Estimates only: a machine-learned model predicted what each named method would give, and no value below is a calculation or measurement. Some random noise has been added.

ML-estimated DFT-HSE06 predicts the vacancy-dopant cluster binding energy (amount by which the neutral cluster lies below all its isolated neutral parts) for a complex of one vacancy and two S and one Si on adjoining lattice sites in Ge to be 4.5 eV.
Note that the ML-estimated DFT-HSE06 total cluster binding energy for the vacancy-centred SbMgV cluster in elemental silicon-I (remark: all defects neutral) is about 4.1 eV.
Modelling the rhenium–arsenic complex (Re$_{Ge}$–As$_{Si}$) in zinc blende Si$_{0.5}$Ge$_{0.5}$ (an ordered alloy) with ML-estimated DFT-HSE06, one finds that the binding energy (positive if they attract) (between neutral defects) is 1.71 eV.
The binding energy (positive if they attract) (between neutral defects) that ML-estimated DFT-HSE06 assigns to a defect pair of vanadium on a lattice site and Ti on a lattice site in silicon (Si) is 1.3 eV.
For reference, the ML-estimated DFT-HSE06 binding energy for neutral defects (isolated defects minus complex) for interstitial Al next to interstitial Ru in diamond cubic Si (Fd-3m) is about 1.09 eV.
The binding energy (positive if they attract) (between neutral defects) obtained with ML-estimated DFT-HSE06 for substitutional P next to substitutional W in Ge is 1.46 eV.
For the complex formed when an extra copper atom between lattice sites joins a vacancy whose nearest neighbours include two In in diamond cubic Si (Fd3̄m, #227) (remark: all defects neutral), ML-estimated DFT-HSE06 gives the binding energy of the added interstitial as 2.0 eV.
The ML-estimated DFT-HSE06 prediction for the binding energy for neutral defects (positive = bound) of a substitutional Pt atom next to interstitial O in Si (elemental silicon) is 0.6 eV.
For Li on Ge's site next to vanadium on Si's site in zinc-blende SiGe (F-43m, an ordered alloy), the ML-estimated DFT-HSE06 association energy (positive means attraction) for neutral defects is 3.0 eV.
The ML-estimated DFT-HSE06 functional places the association energy (isolated defects minus complex) for neutral pair from neutral constituents for Sb at the Si position neighboring Li at an interstitial site (Sb_Si–Li_i) in zinc-blende Si0.5Ge0.5 (F-43m, cubic, an ordered alloy) at 0.2 eV.
